Estimated by a model fitted to DFT

At the surrogate r2SCAN+rVV10 level, the lithium bromide (100)/lead sesquioxide (10-1) interface shows a work of separation of 0.56 J/m².
At the surrogate r2SCAN+rVV10 level, the lanthanum bismuthide (100)/Zr₅Ge₃(10-10) interface shows a work of separation of 2.02 J/m².
At the surrogate r2SCAN+rVV10 level, P-62m TaN(10-11) on R-3 ZnSnF6(01-12) (remark: this method failed a lab check: work of separation) shows a work of separation of 1.45 J/m².
At the surrogate r2SCAN+rVV10 level, the copper gallium sulfide (110)/silicon carbide (110) (F-43m) interface shows a work of separation of 1.79 J/m².
According to surrogate r2SCAN+rVV10, the cubic carbon(110)/sodium peroxide (10-10) interface has a work of separation of 1.41 J/m².
According to surrogate r2SCAN+rVV10, the Pd₂B(010)/Y₂BiO₂(001) interface has a work of separation of 2.7 J/m².
According to surrogate r2SCAN+rVV10, the Sr₃SnO(100)/Ta₂AlC(0001) interface has a work of separation of 2.17 J/m².
At the surrogate r2SCAN+rVV10 level, an aluminum(111) coating on fluorite-type nickel disilicide (110) (remark: this method has passed no lab check, and failed one on pairs that react) shows a work of separation of 2.02 J/m².
At the surrogate r2SCAN+rVV10 level, the pentaniobium trisilicide (100)/potassium tetrafluoroaluminate (001) interface (remark: this method failed a lab check: work of separation) shows a work of separation of 0.53 J/m².
According to surrogate r2SCAN+rVV10, the Nb₃B₄(101)/titanium diantimonide (101) interface has a work of separation of 2.86 J/m².
According to surrogate r2SCAN+rVV10, the pentatungsten trisilicide (100)/pentaniobium trisilicide (100) interface has a work of separation of 4.64 J/m².
At the surrogate r2SCAN+rVV10 level, the aluminum fluoride (01-12)/CaZn₂P₂(0001) interface shows a work of separation of 0.4 J/m².